# ML estimates for materials that may not exist

At the ML-r2SCAN+rVV10 level, KW2O6 (R3m, no. 160) shows an estimated energy band gap of 0.00 eV.
At the ML-r2SCAN with HSE06 band edges level, an As monovacancy (VAs) in K2AgAlAs2 (Ibam, no. 72) (remark: further charges may be stable) shows a (0/-1) acceptor level above the valence band of 1.20 eV.
At the ML-r2SCAN level, a ScAs2P6Pt2Rh3(021) slab (Pbca, no. 61) shows a r2SCAN-calculated adsorption energy E_ads for H2O of -0.95 eV.
At the ML-HSE06 level, K3GaH30C20O7 (Pc, no. 7) shows an estimated energy band gap of 5.52 eV.
At the ML model of the study of adsorption in HSE06+D4 (starting from r2SCAN+rVV10's structures) level, the (110) surface of GeSiTe4 (I-4) shows a CO adsorption energy (HSE06+D4) of -0.40 eV.
At the ML-r2SCAN0 level, Cs2Ge4O9 (P6_3/m, no. 176) (remark: without LO-TO splitting) shows a highest optical phonon frequency at Γ of 986 cm^-1.
According to ML-r2SCAN+rVV10 with HSE06 band edges, an Os(0001)/SrF2(110) stack has an electron barrier height of 4.16 eV.
At the ML-r2SCAN level, Mo3Mn3B8 (Pmm2, no. 25) shows a plasma frequency of 3.54 eV.
According to ML-r2SCAN+rVV10, LiCl (P321, no. 150) has a mh of 2.43 m₀.
According to ML-r2SCAN, Hf12Th2CdAgO31 (Cmm2, no. 35) has an average electron effective mass of 5.3 m₀.
At the ML-r2SCAN level, a BaCaGa4Sb4P4(041) slab (Cmmm, no. 65) shows a specific surface energy of 0.54 J/m2.
At the ML-r2SCAN level, La3SbSe2 (C2/m, no. 12) shows an estimated energy band gap of 0.00 eV.